Surrogate-model predictions for known or invented materials.

compound; space group; case; theory; remark; result
BeTa2CeO8; I-4m2; -; ML-r2SCAN; -; mean electron mass 34 m_e
amorphous Al97Li3 oxide; -; -; ML-r²SCAN+rVV10; a learned potential made the glass; Young's modulus 160 GPa
Ag3NbO4(10-1) slab; C2/c; from the bulk band edges; ML-HSE06; -; ionization energy 6.10 eV
F-43m ScPdSb(110) on C2/c Y2MoO6(100); -; -; ML-r²SCAN+rVV10; this method failed a lab check; work of separation 1.37 J/m²
YGa3N4; Pmn2_1; -; ML-r²SCAN+rVV10; -; shear modulus 64 GPa
C21H23NO5Cr; P1; -; ML-r²SCAN+rVV10; -; mean electron mass 14.2 m_e
ThSc3Te4S; P-42m; -; ML-r²SCAN+rVV10; -; plasma frequency 2.46 eV
Zr6In2Co; Fm-3m; -; ML-r2SCAN; -; bulk modulus 103 GPa